Surrogate-model predictions

ML-predicted hybrid DFT (HSE06) predicts that Zr on In's site next to interstitial vanadium (V, which isn't a vacancy) in bixbyite In2O3 (Ia-3) has a binding energy E_b (positive = bound) for Fermi level at the host's own trapped hole's level of -1.02 eV.